Surrogate-model predictions for known or invented materials.

Crystal; Symmetry; Functional; n(E ⊥ c) at 589 nm
Al4 Ba4 Bi5 Gd3 O30; R3̄; ML-r2SCAN shifted to the HSE06 gap; 2.2
Cl6 Cs1 Y1 Zn1; P312; ML-r2SCAN+rVV10 shifted to the HSE06 gap; 1.7
Be1 Ca1 F1 P1; P4/nmm; ML-r2SCAN shifted to the HSE06 gap; 2.8
Ba1 Ce2 S5 Zn1; I4/mcm; ML-r2SCAN shifted to the HSE06 gap; 2.5
InSiSbO6; P42nm; ML-r2SCAN shifted to the HSE06 gap; 1.9
F12 Fe3 Fr2 Li1; R3̄m; ML-r2SCAN shifted to the HSE06 gap; 1.6
O24 P6 Ru1 Sb3; R3; ML-r2SCAN shifted to the HSE06 gap; 1.7
BeCN2; I-42d; ML-r2SCAN shifted to the HSE06 gap; 1.7
In1 K2 Te4 Tl1; I4̄2m; ML-r2SCAN+rVV10 shifted to the HSE06 gap; 3.5
Au2 Ca1 F8; I4̄; ML-r2SCAN shifted to the HSE06 gap; 1.7
Mg2N2S; P-3m1; ML-r2SCAN shifted to the HSE06 gap; 2.3
Nd1 Rb1 Se2; R3̄m; ML-r2SCAN+rVV10 shifted to the HSE06 gap; 2.5
Ni2Mo3O8; P63mc; ML-r2SCAN+U shifted to the HSE06 gap; 2.8
Ga3 In1 Sb4; P4̄2₁m; ML-r2SCAN shifted to the HSE06 gap with spin–orbit coupling; 4.6
S1 Sb2 Se2; R3m; ML-r2SCAN shifted to the HSE06 gap with spin–orbit coupling; 5.2
Ag1 Cl4 Rb2; P4/mmm; ML-r2SCAN+rVV10 shifted to the HSE06 gap; 1.9